# Properties predicted by machine learning for materials that may not exist (not calculations)

Task: estimate the ML-RPBE result for a (100)-oriented MgCo<sub>2</sub>B<sub>6</sub> surface (space group Immm).
Answer: energy of nitrogen adsorption with the revised Perdew–Burke–Ernzerhof (RPBE) functional -0.49 eV

Q: What does ML-r2SCAN give for a (11-20)-oriented Si<sub>2</sub>Te<sub>3</sub>As<sub>5</sub>Rh surface (space group P-6m2)?
A: The CH<sub>3</sub> adsorption energy using the regularized-restored SCAN (r²SCAN) functional is 0.14 eV.

Task: estimate the ML-RPBE result for the (0001) surface of Ti5Sb (space group P-62m).
Answer: energy of hydrogen adsorption with the revised Perdew–Burke–Ernzerhof (RPBE) functional -1.15 eV

Task: estimate the ML model of the study of adsorption in HSE06 (starting from r2SCAN's structures) result for a (0001)-oriented ordered Sr<sub>2</sub>MgSe<sub>1.5</sub>S<sub>1.5</sub> surface (space group P-3m1).
Answer: energy of oxygen adsorption with the Heyd–Scuseria–Ernzerhof (HSE06) functional 1.99 eV

Q: What does ML-r2SCAN give for a (01-3)-oriented SrCa<sub>3</sub>Ni surface (space group P-1)?
A: The CO adsorption energy using the regularized-restored SCAN (r²SCAN) functional is -1.92 eV.

Task: estimate the ML-r2SCAN result for a (110)-oriented PtZnIn<sub>4</sub> surface (space group P4/mmm).
Answer: meta-GGA (r2SCAN) adsorption energy for *S -0.90 eV

Task: estimate the ML model of the study of adsorption in HSE06+D4 (starting from r2SCAN+rVV10's structures) result for a (10-2)-oriented CsCI<sub>3</sub> surface (space group P2<sub>1</sub>/c).
Answer: ΔE<sub>ads</sub>(CO) at the HSE06-D4 level -0.28 eV

Q: What does an ML model of the study of adsorption in HSE06 (starting from r2SCAN's structures) give for a (101)-oriented wurtz-kesterite Li<sub>2</sub>ZnSnS<sub>4</sub> surface?
A: The HCOO adsorption energy (HSE06) is -0.34 eV.

Task: estimate the ML-RPBE result for a (111)-oriented Y<sub>3</sub>MoC<sub>3</sub> surface (space group Cmcm).
Answer: energy of hydrogen adsorption with the revised Perdew–Burke–Ernzerhof (RPBE) functional -1.02 eV

Task: estimate the ML model of the study of adsorption in HSE06 (starting from r2SCAN+rVV10's structures) result for a (100)-oriented Y<sub>4</sub>Ag<sub>3</sub>SbTe<sub>6</sub> surface (space group Pca2<sub>1</sub>).
Answer: energy of hydrogen adsorption with the Heyd–Scuseria–Ernzerhof (HSE06) functional 0.39 eV

Q: What does ML-r2SCAN give for a (013)-oriented Sr<sub>3</sub>Pt<sub>2</sub>Zn surface (space group Pnma)?
A: The meta-GGA (r2SCAN) adsorption energy for *O is -1.80 eV.

Q: What does ML-RPBE give for a (110)-oriented Gd<sub>3</sub>CdN surface (space group Pm-3m)?
A: The energy of nitrogen adsorption with the revised Perdew–Burke–Ernzerhof (RPBE) functional is -1.65 eV.

Q: What does ML-RPBE give for the (11-20) surface of Ta3Ag2 (space group P63)?
A: The energy of hydrogen adsorption with the revised Perdew–Burke–Ernzerhof (RPBE) functional is -0.77 eV.

Task: estimate the ML-RPBE result for the (10-14) surface of K3Sc13Au2Se2S12 (space group R-3m).
Answer: adsorption energy of OH calculated with the RPBE functional -1.26 eV

Q: What does an ML model of the study of adsorption in HSE06 (starting from r2SCAN's structures) give for a (110)-oriented SrAu<sub>4</sub>B<sub>4</sub> surface (space group P4<sub>2</sub>/n)?
A: The energy of hydrogen adsorption with the Heyd–Scuseria–Ernzerhof (HSE06) functional is -0.31 eV.

Q: What does ML-r2SCAN give for a (10-14)-oriented NaEuS<sub>2</sub> surface (space group R-3m)?
A: The OH adsorption energy using the regularized-restored SCAN (r²SCAN) functional is 0.72 eV.